Machine-learning estimates, not calculations

orthorhombic RuGa2 (111) with a tetragonal SnO2 (100) overlayer was studied in surrogate r²SCAN+rVV10, where its work of separation (WoS) equals 1.5 J/m2.
AlB2-type YSi2 (10-10) with a cubic Ca (110) overlayer was studied in surrogate r²SCAN+rVV10, where its work of separation (WoS) equals 1.7 J/m2.
Within surrogate r²SCAN+rVV10, monoclinic HfS3 (001) with a TiSi2 (111) (Fddd) overlayer (remark: this method failed a lab check: work of separation) is found to have a work of separation (WoS) of 0.4 J/m2.
Within surrogate r²SCAN+rVV10, tetragonal CuGaSe2 (101) with a monoclinic Ga2O3 (100) overlayer is found to have a work of separation (WoS) of 0.4 J/m2.
Within surrogate r²SCAN+rVV10, rhombohedral Zr3O (10-11) with a tetragonal Pd4Se (100) overlayer is found to have a work of separation (WoS) of 4.6 J/m2.
Fd-3m HfMo2(110) on Fd-3m LaPt2(100) was studied in surrogate r²SCAN+rVV10, where its work of separation (WoS) equals 3.7 J/m2.
Within surrogate r²SCAN+rVV10, I4/mmm Mn2Au(103) on Fm-3m KH(100) (remark: this method failed a lab check: work of separation) is found to have a work of separation (WoS) of 0.7 J/m2.
cubic OsSi (100) with a cubic YSb (100) overlayer was studied in surrogate r²SCAN+rVV10 (remark: this method failed a lab check: work of separation), where its work of separation (WoS) equals 2.3 J/m2.
Within surrogate r²SCAN+rVV10, Al(001) on B-ended MoB2(0001) (rhombohedral MoB2 structure) (remark: this method has passed no lab check, and failed one on pairs that react) is found to have an interfacial cleavage energy of 2.7 J/m2.
Within surrogate r²SCAN+rVV10, fluorite-type DyH2 (111) with an orthorhombic Pd3S (111) overlayer is found to have a work of separation (WoS) of 2.6 J/m2.
Within surrogate r²SCAN+rVV10, Al3Sc(111) on TaN(11−20) (ε-TaN structure) (remark: this method has passed no lab check, and failed one on pairs that react) is found to have an interfacial cleavage energy of 2.2 J/m2.
Within surrogate r²SCAN+rVV10, tetragonal ZrO2 (101) with a cubic Cs2TeCl6 (111) overlayer is found to have a work of separation (WoS) of 0.4 J/m2.
Cmmm Nb5B6(010) on Pmc21 ScAlN2(010) [wurtzite (10-10)] was studied in surrogate r²SCAN+rVV10 (remark: this method failed a lab check: work of separation), where its work of separation (WoS) equals 2.6 J/m2.
hexagonal MoTe2 (0001) with a tetragonal BaAu2O4 (100) overlayer was studied in surrogate r²SCAN+rVV10, where its work of separation (WoS) equals 0.6 J/m2.
Pm-3m BaMoO3(110) on F-43m AlAs(110) was studied in surrogate r²SCAN+rVV10 (remark: this method failed a lab check: work of separation), where its work of separation (WoS) equals 1.7 J/m2.
Within surrogate r²SCAN+rVV10, Pm-3m PrHg(110) on C2/c GdNbO4(010) (remark: this method failed a lab check: work of separation) is found to have a work of separation (WoS) of 1.1 J/m2.
cubic SrO (100) with a trigonal Te (10-10) overlayer was studied in surrogate r²SCAN+rVV10, where its work of separation (WoS) equals 0.4 J/m2.
tetragonal HgCdTe2 (100) [zincblende (110)] with a cubic ScPd3 (110) overlayer was studied in surrogate r²SCAN+rVV10 (remark: this method failed a lab check: work of separation), where its work of separation (WoS) equals 1.8 J/m2.
I41md NbP(001) on P-3m1 BaMg2Bi2(10-11) was studied in surrogate r²SCAN+rVV10 (remark: this method failed a lab check: work of separation), where its work of separation (WoS) equals 1.7 J/m2.
Within surrogate r²SCAN+rVV10, hexagonal Ru (10-11) with a body-centered tetragonal In (101) overlayer is found to have a work of separation (WoS) of 3.2 J/m2.
Within surrogate r²SCAN+rVV10, I4/mmm Y2BiO2(103) on P63/mmc Os(10-10) is found to have a work of separation (WoS) of 2.3 J/m2.
Within surrogate r²SCAN+rVV10, orthorhombic Al4CO4 (010) with a fcc Pd (111) overlayer (remark: this method failed a lab check: work of separation) is found to have a work of separation (WoS) of 1.6 J/m2.
P63/mmc Zr(0001) on Pm-3m HfIr3(111) was studied in surrogate r²SCAN+rVV10, where its work of separation (WoS) equals 5.3 J/m2.
Within surrogate r²SCAN+rVV10, P-3m1 Mg3Sb2(10-11) on P-3m1 Ag2BaS2(10-11) is found to have a work of separation (WoS) of 1 J/m2.
Within surrogate r²SCAN+rVV10, antiperovskite Ti3AlC (110) with a cubic TiW (100) [bcc (100)] overlayer is found to have a work of separation (WoS) of 4.2 J/m2.
Within surrogate r²SCAN+rVV10, a film of AgMg (110) on WO2 (100) (remark: this method has passed no lab check, and failed one on pairs that react) is found to have an interfacial cleavage energy of 1.6 J/m2.
P42/mnm FeF2(001) on F-43m YNiBi(100) was studied in surrogate r²SCAN+rVV10, where its work of separation (WoS) equals 1.7 J/m2.
tetragonal Cr5B3 (101) with a cubic TaIr3 (100) overlayer was studied in surrogate r²SCAN+rVV10, where its work of separation (WoS) equals 5.9 J/m2.
α-Ga (111) with a hexagonal Nb2GaC (0001) overlayer was studied in surrogate r²SCAN+rVV10, where its work of separation (WoS) equals 3.7 J/m2.
Within surrogate r²SCAN+rVV10, tetragonal CuAlS2 (101) with a cubic LaZn (110) overlayer (remark: this method failed a lab check: work of separation) is found to have a work of separation (WoS) of 1.6 J/m2.
trigonal Pr2O2S (0001) with a cubic ZnSe (110) overlayer was studied in surrogate r²SCAN+rVV10, where its work of separation (WoS) equals 0.5 J/m2.
Within surrogate r²SCAN+rVV10, I4/mcm CoSn2(100) on Pm-3m HoTl(111) is found to have a work of separation (WoS) of 2.2 J/m2.